Estimated by a model fitted to DFT

Crystal; Method; Remark; Work of separation [J/m^2]
orthorhombic Ta5B6(010) on a CsCl-type YbPd(110) substrate; ML-estimated r2SCAN+rVV10; -; 3.71
bcc Ta(110) on a SiO2(100) (I-42d) substrate; ML-estimated r2SCAN+rVV10; this method failed a lab check: work of separation; 2.75